# ML estimates for real and hypothetical materials (not first-principles results)

[ML-r2SCAN meta-GGA] Hf5MoIn2 (I4/mmm): L* value = 77
[ML-r2SCAN+U] tetragonal BiMnRhO₆ (P4₂nm): L* value = 57
[ML-r2SCAN meta-GGA] Np2Cr3FeGeRu3 (R-3m): L* value = 80
[ML-r2SCAN meta-GGA] Pb2As (P-3m1): L* value = 86
[ML-r2SCAN meta-GGA] Y8Ru3Au2 (Cmmm): L* value = 76
[ML-r2SCAN meta-GGA] rhombohedral TiGe (R3̄m): L* value = 75
[ML-r2SCAN meta-GGA] tetragonal MgPt₆Te (P4/mmm): L* value = 82
[ML-r2SCAN meta-GGA] Ti2CrCo (Fm-3m): L* value = 79
[ML-r2SCAN meta-GGA] Fe3AlSi2 (Immm): L* value = 73
[ML-r2SCAN meta-GGA] monoclinic Mg₇Pd₅ (C2/m): L* value = 86
[ML-r2SCAN meta-GGA] Ba3Cu2S6 (I4/mmm): L* value = 49
[ML-r2SCAN meta-GGA] rhombohedral CMo₆ (R3̄m): L* value = 81